amorphous Sb67Zr19Ba14 oxide; ML-r2SCAN+rVV10 (remark: a learned potential made the glass); formation energy: -2.09 eV/atom
trigonal LiB6N4 (space group P-3m1, trigonal); ML-HSE; predicted band gap: 0.00 eV
TiFe4Ir (space group P-3m1); ML-PBEsol+SOC; resistivity at 300 K: 47 μΩ cm
orthorhombic Th3UFeB (space group Pbam, orthorhombic); ML-r²SCAN; formation energy: -0.02 eV/atom
BiOCl(001) (P4/nmm)/GeSb2Te4(0001) (R-3m) heterostructure; ML-r2SCAN+rVV10 with HSE06 band edges; valence offset (film less substrate): -3.51 eV
monoclinic InTa5S8 (space group C2/m, monoclinic); ML-HSE; predicted band gap: 0.00 eV
CuGaS2(110) (I-42d)/CaGa4O7(100) (C2/c) heterostructure; ML-r2SCAN+rVV10 with HSE06 band edges; valence offset (film less substrate): 2.02 eV
orthorhombic BaMgO2 (space group Cmcm, orthorhombic); ML-r2SCAN+U; mean linear thermal expansion at 300 K: 12.0 ppm/K
CaMg7Cd2S10 (space group C2), S on Cd's site; ML-HSE (remark: further charges may be stable); transition level above valence band (+1/0): 0.99 eV
Mg2SiO4(100) (Pnma) covered by ZnF2(100) (P4_2/mnm); ML-r2SCAN+rVV10 (remark: this method failed a lab check); work of separation: 1.19 J/m²
triclinic FeTi6N4 (space group P-1, triclinic), (1 2 -1)-oriented surface; ML-RPBE; adsorption energy of N by RPBE: -2.43 eV
tetragonal Sc3CS2 (space group I4/mmm, tetragonal), (0 0 1)-oriented surface; ML-r2SCAN+rVV10; work function: 3.00 eV